{"formula": "SiO2/HfO2 (amorphous, oxide dipole layer with Ga/Yb = 50/50)", "xc": "ML-r²SCAN", "remark": "a learned potential made the glass; this method failed a lab check; the HfO2 is largely crystalline", "Vt shift [V]": -0.07}
{"formula": "alpha-bismuth tetratitanate", "case": "Te(O) center", "xc": "ML-r²SCAN with HSE06 band edges", "remark": "further charges may be stable", "E(+1/0) - E_VBM [eV]": 2.3}
{"formula": "PbBrF (001) [P4/nmm]/Ba2ZnN2 (001) [I4/mmm]", "xc": "ML-r²SCAN+rVV10", "remark": "this method failed a lab check", "interface separation energy [J m⁻²]": 0.5}
{"formula": "orthorhombic LuAlGa4Ni2Ru", "sg": "#25", "xc": "ML-r²SCAN", "bulk elastic modulus [GPa]": 135}
{"formula": "RbN3 (100) [I4/mcm]/BaS (100) [Fm-3m]", "xc": "ML-r²SCAN+rVV10 with HSE06 band edges", "valence band offset Ev(RbN3) − Ev(BaS) [eV]": -1.3}
{"formula": "monoclinic Ag2MgGeO4", "sg": "#7", "xc": "ML-r²SCAN+rVV10", "electron band mass [m_0]": 0.3}
{"formula": "trigonal intermetallic ScAgAuIn", "sg": "#147", "xc": "ML-r²SCAN", "plasma frequency [eV]": 3.9}
{"formula": "amorphous zirconium hafnium lanthanum oxide (Zr0.56Hf0.31La0.13O1.935)", "xc": "ML-r²SCAN+rVV10", "remark": "a learned potential made the glass", "elastic modulus [GPa]": 131}
{"formula": "a-HfYON (33.1 at.% Hf, 5 at.% Y, 38.4 at.% O and 23.5 at.% N)", "xc": "ML-r²SCAN with HSE06's shift", "remark": "a learned potential made the glass; this method failed a lab check", "predicted E_Tauc [eV]": 3.5}
{"formula": "orthorhombic perovskite potassium calcium fluoride", "case": "Nd(Ca) center", "xc": "ML-HSE06", "remark": "further charges may be stable; 4f levels left out", "E(+1/0) - E_VBM [eV]": 8.3}
{"formula": "ScAlO3 (100) [Pnma]/AlF3 (10-14) [R-3c]", "xc": "ML-r²SCAN+rVV10 with HSE06 band edges", "valence band offset Ev(ScAlO3) − Ev(AlF3) [eV]": 3.1}
{"formula": "orthorhombic Sc2MgN (scandium magnesium nitride)", "sg": "#59", "xc": "ML-r²SCAN, quasi-harmonic to first order", "mean linear thermal expansion coefficient at 300 K from r2SCAN [ppm/°C]": 10}
{"formula": "orthorhombic zirconium oxide (ZrO2)", "sg": "#61", "case": "Nb(Zr) center", "xc": "ML-r²SCAN with HSE06 band edges", "remark": "further charges may be stable", "E(0/-1) - E_VBM [eV]": 4.4}
{"formula": "monoclinic Nb32Ge15B", "sg": "#8", "xc": "ML-r²SCAN", "bulk elastic modulus [GPa]": 192}
{"formula": "orthorhombic C7H7BrOS", "sg": "#19", "xc": "ML-r²SCANh", "electronic part of the relative permittivity (εel)": 2.9}
{"formula": "Pd(111) on Nb-ended Nb2AlC(0001) (211 MAX structure)", "xc": "ML-r²SCAN+rVV10", "remark": "this method failed a lab check", "work of interfacial separation per unit area [J m⁻²]": 5.5}
{"formula": "monoclinic Cs24PdTh12Ge35 (cesium palladium thorium germanide)", "sg": "#8", "xc": "ML-HSEsol", "predicted band gap [eV]": 0.7}
{"formula": "monoclinic CdSbP", "sg": "#5", "case": "Ga(P) center", "xc": "ML-HSE06", "remark": "further charges may be stable", "E(0/-1) - E_VBM [eV]": 0.3}
{"formula": "orthorhombic Mg4Ir6PtAs6 (magnesium iridium platinum arsenide)", "sg": "#42", "xc": "ML-r²SCAN", "plasma frequency [eV]": 2.4}
{"formula": "a-Al2O3 covered by crystalline Si3CaN4, with 4.5 O/nm² at the interface", "xc": "ML-r²SCAN", "remark": "a learned potential made the glass", "rigid work of separation [J m⁻²]": 3.5}
{"formula": "amorphous Te53La47 oxide", "xc": "ML-HSE06", "remark": "a learned potential made the glass", "predicted band gap including tail states [eV]": 3.9}
{"formula": "NbPd3 on SiGe(110)", "xc": "ML-r²SCAN with HSE06 band edges", "remark": "this method failed a lab check", "n-SBH [eV]": 0.7}
{"formula": "orthorhombic BaLaAuSeS2", "sg": "#63", "case": "K(Ba) center", "xc": "ML-HSE06", "remark": "further charges may be stable", "E(0/-1) - E_VBM [eV]": 0.0}
{"formula": "monoclinic MgMn7Ni7PdO24", "sg": "#12", "xc": "ML-r²SCAN", "enthalpy of formation [eV/atom]": -1.7}
{"formula": "amorphous Si76La12B12 oxide", "xc": "ML-r²SCAN+rVV10", "remark": "a learned potential made the glass", "elastic modulus [GPa]": 58}
{"formula": "tetragonal AuInHfF6 (gold indium hafnium fluoride)", "sg": "#111", "xc": "ML-r²SCAN", "effective hole mass [m_0]": 1.9}
{"formula": "La5B2Ir3C6", "sg": "C2/m", "case": "(100) surface", "xc": "ML-RPBE", "E_ads(H) from RPBE [eV]": -0.6}
{"formula": "β-gallia-structured Al2O3 (100)/AgMg (110) interface", "xc": "ML-r²SCAN+rVV10 with HSE06 band edges", "n-SBH [eV]": 1.9}
{"formula": "cubic InY3As4 (indium yttrium arsenide)", "sg": "#215", "xc": "ML-HSE06", "electronic part of the relative permittivity (εel)": 9}
{"formula": "SrY2O4 (001) [Pnma]/Nd2O3 (0001) [P-3m1]", "xc": "ML-r²SCAN+rVV10 with HSE06 band edges", "remark": "4f levels left out", "valence band offset Ev(SrY2O4) − Ev(Nd2O3) [eV]": -0.2}
{"formula": "ZnO (000-1)–Ti5Si3 interface", "xc": "ML-r²SCAN", "interfacial energy per unit area (γ_int) [J m⁻²]": -2.1}
{"formula": "P63/mmc SrAgP(10-10) on I-4 ZnIn2Se4(100)", "xc": "ML-r²SCAN+rVV10 with HSE06 band edges", "valence band offset Ev(SrAgP) − Ev(ZnIn2Se4) [eV]": 1.6}